Estimated by a model fitted to DFT

Calculations on Pm-3m YZn(110) on Immm Sr2PdO3(001) with surrogate r2SCAN+rVV10 (remark: this method failed a lab check: work of separation) yield an ideal work of separation (W_sep) of 1.71 J m⁻². Calculations on ThRh3(100) on CsPbF3(100) with surrogate r2SCAN+rVV10 (remark: this method failed a lab check: work of separation) yield an ideal work of separation (W_sep) of 1.45 J m⁻². With surrogate r2SCAN+rVV10, we obtain for NbP(101) on Si(111) (remark: this method failed a lab check: work of separation) an ideal work of separation (W_sep) of 2.37 J m⁻². With surrogate r2SCAN+rVV10, we obtain for Pm-3m MgAg(100) on Im-3m Ir3Ge7(100) an ideal work of separation (W_sep) of 1.9 J m⁻². With surrogate r2SCAN+rVV10, we obtain for NiSb(10-10) on PdGa(100) an ideal work of separation (W_sep) of 1.64 J m⁻². With surrogate r2SCAN+rVV10, we obtain for SiC(111)A [F-43m] on KPrO2(0001) an ideal work of separation (W_sep) of 0.66 J m⁻². With surrogate r2SCAN+rVV10, we obtain for FePt(001) on Sc3InN(100) an ideal work of separation (W_sep) of 3.5 J m⁻². With surrogate r2SCAN+rVV10, we obtain for CuAl2-type Mo2B(101) covered by Ti(0001) (remark: this method has passed no lab check, and failed one on pairs that react) a separation work of 5.17 J m⁻². Calculations on bcc W(111) on TmIn3(100) with surrogate r2SCAN+rVV10 yield an ideal work of separation (W_sep) of 3.21 J m⁻². With surrogate r2SCAN+rVV10, we obtain for FePt(101) on Ir(100) an ideal work of separation (W_sep) of 4.79 J m⁻². With surrogate r2SCAN+rVV10, we obtain for Pt(111) on CdCl2(0001) (remark: this method failed a lab check: work of separation) an ideal work of separation (W_sep) of 0.46 J m⁻². Calculations on ErNiSb(110) on Sr4As2O(110) with surrogate r2SCAN+rVV10 yield an ideal work of separation (W_sep) of 0.99 J m⁻².